Estimated by a model fitted to DFT

When the Fe_Sn–V_Sn complex carrying total charge -4 in SnO2 [P42/mnm] (rutile) is calculated with estimated r2SCAN, the activation energy for migration is 2.22 eV. We ran ML-HSE06 on a complex of Mg at a Ga site and a Mn interstitial in CuAu-I ordered InGaAs2 (an ordered alloy) and found that its binding energy with pair and constituents neutral is 1.09 eV. We ran ML-HSE06 on a Ga_La substitution next to a Be interstitial in hexagonal La2O3 (remark: shallow levels aren't counted) and found that its +2/0 thermodynamic level (from VBM) is 3.85 eV. When the Al_Ga-Re_Ga pair in zinc-blende GaAs is calculated with ML-predicted HSE06 (remark: shallow levels aren't counted), the +2/+1 level relative to the VBM is 0.21 eV. When Ga on Si's site next to interstitial H in α-quartz SiO2 is calculated with ML-predicted HSE06, the defect-pair binding energy for Ga_Si(-1) + H_i(-1) → Ga_Si–H_i(-2) is -0.81 eV. We ran ML-estimated HSE06 on silicon replacing a hafnium atom beside beryllium replacing a zirconium atom in Hf0.5Zr0.5O2 in hafnia's polar orthorhombic form, with Hf and Zr in alternate (001) planes and found that its complex binding energy with E_F at mid-gap is 0.67 eV. We ran ML-predicted r2SCAN on Ga atom at an interstitial site in charge state +3 in In2O3 (bixbyite) and found that its hopping barrier for long-range diffusion is 1.16 eV. We ran ML-estimated HSE06 on interstitial Ta atoms, q = +1 in MoS2 (bulk 2H) and found that its migration barrier is 1.47 eV. We ran estimated HSE06 on a single Ta atom replacing Si with the Ta-on-Hf substitution as its nearest neighbour in hafnon, HfSiO4 (remark: shallow levels aren't counted) and found that its -3/-4 charge-state transition energy above the VBM is 6.9 eV. When Mn substituting for Ge next to Mo on the Ge site in quartz-type GeO2 is calculated with ML-estimated HSE06, the energy released by the reaction Mn_Ge(0) + Mo_Ge(+2) → Mn_Ge–Mo_Ge(+2) is 0.4 eV. We ran ML-predicted HSE06 on one Si atom in place of a host B atom and W occupying one B site on neighbouring sites in hexagonal BN and found that its charge-neutral pair binding energy is 1.49 eV. We ran ML-HSE06 on Hf on Sr's site next to W on Ti's site in tetragonal SrTiO3 and found that its binding energy at E_F = the conduction band's bottom is 0.01 eV.